Properties predicted by machine learning for real and hypothetical materials:

Q: What does ML-r²SCAN give for the interchange of one Sc atom and one Ge atom in CeScGe [I4/mmm, tetragonal] (charge: 0)?
A: The energy cost of swapping two nearby atoms is 2.68 eV.

Q: What does ML-r²SCAN give for the Ti3Ag–amorphous silica interface (remark: a learned potential made the glass; this method failed a lab check)?
A: The effective work function is 3.83 eV.

Q: What does ML-r2SCAN+U give for Ra2TaMoO6 [Fm-3m, cubic]?
A: The modulus of rigidity is 98 GPa.

Task: estimate the ML-RPBE result for the (110) face of Sc4Ge3 [I-43d, cubic].
Answer: RPBE adsorption energy of OH -2.29 eV

Q: What does ML-r²SCAN give for amorphous SiO2/HfO2 with an oxide layer of 75% Al and 25% Lu (remark: a learned potential made the glass; this method failed a lab check; the HfO2 is largely crystalline)?
A: The ΔVth is 0.025 V.

Task: estimate the ML-r²SCAN result for CuAsS2 [Pna21, orthorhombic].
Answer: electronic contribution to the dielectric constant from r2SCAN 11.9

Task: estimate the ML-r²SCAN result for the (10-110) surface of YSc2Fe9 [R-3m].
Answer: work function Φ 3.63 eV

Q: What does ML-r2SCAN+rVV10 with HSE06 band edges give for the point defect Sb_{Te} in tellurium (Te) [P3121, trigonal] (remark: further charges may be stable)?
A: The (0/−) thermodynamic transition level above the valence band edge is 0.00 eV.

Q: What does ML-r2SCAN+rVV10 give for a nickel(111) contact to 1L-Bi2Te3?
A: The unrelaxed work of separation W_sep is 1.48 J/m^2.

Task: estimate the ML-r²SCAN result for the point defect V_{Gd}^× in weberite-type Gd3NbO7 [Cmcm, orthorhombic] (under gadolinium-rich conditions).
Answer: E_f 12.24 eV

Task: estimate the ML-HSE06 result for Cs2MgSi2P2S12 [P-1].
Answer: high-frequency dielectric constant ε∞ 3.83

Q: What does ML-r²SCAN give for MgPdPtZn [I-4m2, tetragonal]?
A: The ħω_p is 6.93 eV.

Q: What does ML-r²SCAN give for the (10-11) surface of La2ScN3 [P-3m1] (from the bulk band edges)?
A: The valence band maximum below the vacuum level is 2.55 eV.

Q: What does ML-r²SCAN give for Cu2CdGe4S10 [I-42d, tetragonal]?
A: The estimated electronic band gap is 1.53 eV.

Task: estimate the ML-HSE06 result for BaMnCuAs2 [I-4m2, tetragonal].
Answer: estimated electronic band gap 0.00 eV

Task: estimate the ML-r²SCAN result for NaCaPaF8 [I-4].
Answer: bulk modulus B0 58 GPa